- Ti4Zn4Ru3Rh21 (C2/m, no. 12): ML-r²SCAN absorptive part of the interband relative permittivity at 3 eV 20.9
- amorphous Ti42Ge29Pb29 oxide: ML-r2SCAN+rVV10 (remark: a learned potential made the glass) average coordination number of the cations 5.15
- Sc7HgPd8 (P4/mmm, no. 123): ML-r²SCAN elastic constant C11 165 GPa
- Mg2ZnAg3 (P4mm, no. 99): ML-r²SCAN compressional wave velocity 4.05 km/s
- In2CrRhS6 (P21/c, no. 14): ML-r²SCAN magnetization 0.004 T
- Lu2Ti2O7(110)/cubic CdSe(110): ML-r2SCAN+rVV10 with HSE06 band edges conduction band step from CdSe to Lu2Ti2O7 1.10 eV
- Au(001)/VC(110) interface: ML-r2SCAN+rVV10 (remark: this method failed a lab check) wetting angle 10 deg
- B5As3Se3 (Pmm2, no. 25): ML-r²SCAN modulus of elasticity in tension 202 GPa
- Rb2Te3 (Cmc21): ML-r2SCAN+rVV10 shifted to the HSE06 gap limiting efficiency of a 0.5-micrometre-thick solar cell based on the direct absorption spectrum 27.3 %
- Rb2TeSeS (P3m1, no. 156): ML-r2SCAN+rVV10 ΘD from the first moment of the phonon DOS 206 K
- Y2CuGeSe5 (Cmc21, no. 36): ML-r2SCAN+rVV10 product of electrical resistivity ρ and carrier mean free path λ 53.7 ×10⁻¹⁶ Ω m²
- Pb2ScPaS6 (R3, no. 146): ML-r2SCAN+SOC spin-splitting coefficient α for conduction electrons 0.5222 eV Å
- CsLi3BeV4S9 (P21/m, no. 11): ML-r²SCAN Poisson's ratio ν 0.232
- LaPtCa (I41md, no. 109): ML-r²SCAN opaque-surface solar absorptance α_sol 44.4 %
- Pd2IrO6 (Pnnm): ML-r²SCAN opaque-surface solar absorptance α_sol 58.1 %
- Ta2Ti6AlZnPd2Pt4 (P-4m2, no. 115): ML-r²SCAN T_vis of a 10 nm film 20.2 %
- ScNbMn4 (R3m, no. 160): ML-r²SCAN T_vis of a 10 nm film 20.5 %
- Ra5Sb2O2 (Ima2, no. 46): ML-r2SCAN+rVV10 shifted to the HSE06 gap optical absorption coefficient for vertical transitions at a wavelength of 589 nm 7.5 per μm
- Hf6AgAs2 (P-62m, no. 189): ML-r²SCAN absorptive part of the interband relative permittivity at 1 eV 26.5
- La16Zn9Au3 (I-43m): ML-r²SCAN reflectance at 550 nm 65.0 %
- MgNiMnGa (F-43m): ML-r²SCAN opaque-surface solar absorptance α_sol 43.2 %
- amorphous silicon-antimony-tellurium-selenium (40 at.% Si, 24 at.% Sb, 11 at.% Te and 25 at.% Se): ML-r2SCAN+rVV10 (remark: a learned potential made the glass) ⟨CN⟩ 3.1
- W(110)/VSi2(11−21) interface: ML-r2SCAN+rVV10 (remark: this method failed a lab check) min(W_sep, 2γ_metal) 4.70 J m-2
- YNb2Pt5Si2 (Cmmm, no. 65): ML-r²SCAN Re εr at 633 nm wavelength 4.3
- CuCo2SiO5 (C2/m, no. 12): ML-r2SCAN+U Poisson's ratio ν 0.340
- ZnGa2Se2S2 (P1), S vacancy, in the growth that favours it most: ML-r2SCAN+rVV10 with HSE06 band edges (remark: further charges may be stable) E_f(q = +2, EF = E_VBM) 0.05 eV
- AgMn2NS (P4mm): ML-r²SCAN energy of the lowest non-ferromagnetic order relative to the ferromagnetic state -382 meV per magnetic atom
- TaNi2Te2S (P21/m): ML-r2SCAN+rVV10 absorption cross section per particle volume (C_abs/V) for a small sphere immersed in water, 400 to 700 nm 11.9 μm²/μm³
- RuP3 (C2/c, no. 15): ML-HSE06 predicted Eg^dir 1.69 eV
- GaSi4C4N (R3m, no. 160), 300 K: ML-r²SCAN phonon thermal conductivity 188 W/m·K
- La2ZnAs4 (I-4m2): ML-r²SCAN modulus of elasticity in tension 98 GPa
- Pd(100) on top of Bi2Ru2O7(100): ML-r2SCAN+rVV10 interfacial contact potential 0.89 eV